Machine-learning estimates, not calculations

Within estimated r2SCAN+rVV10, hexagonal VP(10-10) deposited on rhombohedral KNO3(11-20) (remark: this method failed a lab check: work of separation) is found to have a work per unit area to separate the interface into two free surfaces of 0.55 J/m2.
P6/mmm TaB2(0001) on R-3c LaCuO3(11-20) was studied in estimated r2SCAN+rVV10, where its work per unit area to separate the interface into two free surfaces equals 5.72 J/m2.